Estimates from a network trained on simulations (not calculations)

When MnGe2Te4 (I-4, #82) is calculated with ML-r²SCAN+rVV10, the electron mass (in the ab plane) is 0.5 m_e. We ran ML-r²SCAN+rVV10 on MgAs2 (P2_1/c, #14) and found that its estimated least direct gap is 1.0 eV. We ran ML-r²SCAN+rVV10 shifted to the HSE06 gap on CsLaSe2 (R-3m, #166) and found that its refractive index at 589 nm (along c) is 2.3. When Mg3Zr8Ta4Al6Fe3 (P4/mmm, #123) is calculated with ML-r2SCAN, the elastic constant (C33) is 155 GPa. We ran ML-r2SCAN on Ni2Ga10Sn (Fmmm, #69) and found that its reflectance (550 nm) is 77 %. When Ag4Au3Ge (Pmm2) is calculated with ML-r2SCAN, the reflectance (633 nm) is 76 %. We ran ML-r2SCAN on Hf2AuB (Cmcm, #63) and found that its cohesive energy is 6.3 eV/atom. When Nd2RhSi3 (P6/mmm, #191) is calculated with ML-r2SCAN, the reflectance (650 nm) is 49 %. We ran ML-r²SCAN+U on ScAu2CrO6 (R3, #146) and found that its vibrational free energy (200 K) is 55 meV/atom. When a trigonal Sb2Te(0001)/tetragonal Pd4S(001) junction is calculated with ML-r²SCAN+rVV10, the contact potential is -0.4 eV. We ran ML-r2SCAN on La6Fe2B7S7 (P1, #1) and found that its rms Fermi velocity is 1.9 ×10⁵ m/s. We ran ML-r2SCAN on Zr5Sc9CoRh6Au (P2_1/m, #11) and found that its cohesive energy is 5.5 eV/atom.